# Surrogate-model predictions for real and hypothetical materials (not simulated directly)

With ML-r²SCAN+rVV10, we obtain for C8H26Br6N4S4Te (P-1) a mh of 8 m0.
Calculations on C8H16F4O2Se (P-1) with ML-r²SCAN+rVV10 yield a mh of 11 m0.